Surrogate-model predictions

ML-estimated r²SCAN+rVV10 predicts that Rb2PtCl6 (110) [Fm-3m] with a HoRh (110) [Pm-3m] overlayer (remark: this method failed a lab check: work of separation) has a separation work of 1.85 J m⁻².

ML-estimated r²SCAN+rVV10 gives Si (110) [Fd-3m] with a PtIn2 (111) [Fm-3m] overlayer (remark: this method failed a lab check: work of separation) a separation work of 1.75 J m⁻².

ML-estimated r²SCAN+rVV10 gives In (001) [I4/mmm] with a LaCd (100) [Pm-3m] overlayer a separation work of 2.08 J m⁻².

ML-estimated r²SCAN+rVV10 gives Cu3VS4 (110) [P-43m] with a LaCuO3 (01-12) [R-3c] overlayer (remark: this method failed a lab check: work of separation) a separation work of 1.1 J m⁻².